crystal	functional	remark	valence band offset Ev(film) − Ev(substrate) [eV]
P4/nmm BaZrN2(001) on Fdd2 Sr3As4(010)	ML-r2SCAN+rVV10 with HSE06 band edges	-	-0.14
aluminum antimonide (110)/hexagonal niobium ditelluride (0001) heterostructure	ML-r2SCAN+rVV10 with HSE06 band edges	-	0.09
iron trigallide (101)/InGaP₂(112) [zincblende (110)] heterostructure	ML-r2SCAN+rVV10 with HSE06 band edges	-	0.30
I-42d CuAlS2(110) on I41/a CaWO4(001)	ML-r2SCAN+rVV10 with HSE06 band edges	-	3.30
cesium hexachloroplumbate(IV) (110)/molybdenum diselenide (0001) heterostructure, coincidence cell 2	ML-r2SCAN+rVV10 with HSE06 band edges	-	-2.25
NaErS₂(101̄4)/lanthanum tantalate (100) heterostructure	ML-r2SCAN+rVV10 with HSE06 band edges	4f levels left out	2.23
rhombohedral lanthanum aluminate (011̄2)/beryllium sulfide (111)A heterostructure, coincidence cell 2	ML-r2SCAN+rVV10 with HSE06 band edges	-	-1.11
Fm-3m CaS(100) on Cmc21 Ge2ON2(110)	ML-r2SCAN+rVV10 with HSE06 band edges	-	0.98
calcium cyanamide (112̄0)/lanthanum oxysulfide (0001) heterostructure	ML-r2SCAN+rVV10 with HSE06 band edges	-	0.17
Fm-3m SnTe(100) on C2/c Ta2O5(100)	ML-r2SCAN+rVV10 with HSE06 band edges	-	4.63
AlGaN₂(100) [wurtzite (11-20)]/erbium oxyselenide (0001) heterostructure	ML-r2SCAN+rVV10 with HSE06 band edges	4f levels left out	-1.05
strontium oxide (100)/ScNiSb(100) heterostructure, coincidence cell 3	ML-r2SCAN+rVV10 with HSE06 band edges	-	-3.10
magnesium silicide (110)/sodium chloride (110) heterostructure, coincidence cell 2	ML-r2SCAN+rVV10 with HSE06 band edges	-	5.22
zinc indium selenide (100)/gallium(II) sulfide (0001) heterostructure	ML-r2SCAN+rVV10 with HSE06 band edges	-	-0.82
I-42d CdGeAs2(100) on R-3m B6As(0001), fit 2	ML-r2SCAN+rVV10 with HSE06 band edges	-	1.64
rubidium germanium iodide (100)/barium molybdate (001) heterostructure	ML-r2SCAN+rVV10 with HSE06 band edges	-	3.87
P-31m PbSb2O6(11-20) on Cmc21 Ge2ON2(110), fit 2	ML-r2SCAN+rVV10 with HSE06 band edges	-	0.51
Mg₃Nb₆O₁₁(112̄0)/InGaAs₂(100) [zincblende (110)] heterostructure	ML-r2SCAN+rVV10 with HSE06 band edges	-	0.04
polar orthorhombic zirconia(100)/rubidium selenide (110) heterostructure	ML-r2SCAN+rVV10 with HSE06 band edges	-	-2.27
Fm-3m K2SiF6(111) on P3121 Te(10-10)	ML-r2SCAN+rVV10 with HSE06 band edges	-	-5.25
niobium pentoxide (111)/cubic carbon(111) heterostructure, coincidence cell 4	ML-r2SCAN+rVV10 with HSE06 band edges	-	-1.37
copper aluminum disulfide (110)/CaCd₂Sb₂(0001) heterostructure	ML-r2SCAN+rVV10 with HSE06 band edges	-	-1.29
thallium fluoroberyllate (001)/thulium oxyiodide (001) heterostructure	ML-r2SCAN+rVV10 with HSE06 band edges	4f levels left out	-0.50
iridium triphosphide (110)/CuBSe₂(101) heterostructure	ML-r2SCAN+rVV10 with HSE06 band edges	-	1.00